Output of a DFT surrogate for possibly hypothetical materials (not simulated directly)

Calculations on a-W0.58Co0.1B0.32 with ML-r2SCAN (remark: a learned potential made the glass) yield a formation energy relative to the pure elements of 0.1 eV/atom.

With ML-r2SCAN+rVV10, we obtain for melt-quenched amorphous Mg0.67Ta0.23Ti0.1O1.45 (remark: a learned potential made the glass) a formation energy relative to the pure elements of -3.0 eV/atom.

Calculations on melt-quenched amorphous Ge0.11Sb0.65S0.24 with ML-r2SCAN+rVV10 (remark: a learned potential made the glass) yield a formation energy relative to the pure elements of 0.0 eV/atom.

With ML-r2SCAN+rVV10, we obtain for melt-quenched amorphous Al0.44Si0.29Mg0.27O1.51 (remark: a learned potential made the glass) a formation energy relative to the pure elements of -3.1 eV/atom.

Calculations on melt-quenched amorphous As0.17Te0.1Se0.45S0.28 with ML-r2SCAN+rVV10 (remark: a learned potential made the glass) yield a formation energy relative to the pure elements of 0.1 eV/atom.

Calculations on amorphous Co67P17Ti12B4 with ML-r2SCAN (remark: a learned potential made the glass) yield a formation energy relative to the pure elements of -0.2 eV/atom.

With ML-r2SCAN+rVV10, we obtain for amorphous Nb32In3Te65 (remark: a learned potential made the glass) a formation energy relative to the pure elements of -0.3 eV/atom.

Calculations on melt-quenched amorphous silicon phosphorus yttrium oxynitride (P/(Si+P+Y) = 0.18, Y/(Si+P+Y) = 0.11, N/(N+O) = 0.55) with ML-r2SCAN+rVV10 (remark: a learned potential made the glass) yield a formation energy relative to the pure elements of -1.9 eV/atom.

Calculations on melt-quenched amorphous Ge0.06As0.02S0.92 with ML-r2SCAN+rVV10 (remark: a learned potential made the glass) yield a formation energy relative to the pure elements of 0.0 eV/atom.

With ML-r2SCAN, we obtain for amorphous Co68Fe15B17 (remark: a learned potential made the glass) a formation energy relative to the pure elements of 0.0 eV/atom.

With ML-r2SCAN+rVV10, we obtain for melt-quenched amorphous Zr0.5Al0.29La0.21O1.75 (remark: a learned potential made the glass) a formation energy relative to the pure elements of -3.6 eV/atom.

Calculations on melt-quenched amorphous As0.32Te0.52Se0.16 with ML-r2SCAN+rVV10 (remark: a learned potential made the glass) yield a formation energy relative to the pure elements of 0.1 eV/atom.

With ML-r2SCAN+rVV10, we obtain for melt-quenched amorphous Ge0.02Te0.8Se0.18 (remark: a learned potential made the glass) a formation energy relative to the pure elements of 0.1 eV/atom.

With ML-r2SCAN+rVV10, we obtain for melt-quenched amorphous Zn0.7Zr0.24Ge0.06O1.3 (remark: a learned potential made the glass) a formation energy relative to the pure elements of -2.2 eV/atom.

Calculations on melt-quenched amorphous As0.22Te0.45S0.33 with ML-r2SCAN+rVV10 (remark: a learned potential made the glass) yield a formation energy relative to the pure elements of 0.1 eV/atom.

With ML-r2SCAN+rVV10, we obtain for melt-quenched amorphous lanthanum hafnium oxynitride (Hf/(La+Hf) = 0.5, N/(N+O) = 0.5) (remark: a learned potential made the glass) a formation energy relative to the pure elements of -2.7 eV/atom.

Calculations on melt-quenched amorphous Hf0.46Zn0.27B0.27O1.59 with ML-r2SCAN+rVV10 (remark: a learned potential made the glass) yield a formation energy relative to the pure elements of -3.0 eV/atom.

With ML-r2SCAN+rVV10, we obtain for melt-quenched amorphous Ge0.19As0.37Te0.44 (remark: a learned potential made the glass) a formation energy relative to the pure elements of 0.1 eV/atom.

With ML-r2SCAN+rVV10, we obtain for amorphous Se42La40Mg18 oxide (remark: a learned potential made the glass) a formation energy relative to the pure elements of -2.5 eV/atom.

With ML-r2SCAN, we obtain for a-Fe0.7Co0.13Nb0.12Zr0.05 (remark: a learned potential made the glass) a formation energy relative to the pure elements of 0.1 eV/atom.

With ML-r2SCAN+rVV10, we obtain for amorphous Al51Cr49 oxynitride with 28% N (remark: a learned potential made the glass) a formation energy relative to the pure elements of -2.3 eV/atom.

Calculations on melt-quenched amorphous hafnium oxynitride (N/(N+O) = 0.09) with ML-r2SCAN+rVV10 (remark: a learned potential made the glass) yield a formation energy relative to the pure elements of -3.5 eV/atom.

Calculations on melt-quenched amorphous Si-B-N (11 at.% B and 3 at.% N, balance Si, 2.330 g/cc) with ML-r2SCAN+rVV10 (remark: a learned potential made the glass) yield a formation energy relative to the pure elements of 0.3 eV/atom.

Calculations on amorphous Hf22As11Se67 with ML-r2SCAN+rVV10 (remark: a learned potential made the glass) yield a formation energy relative to the pure elements of -0.9 eV/atom.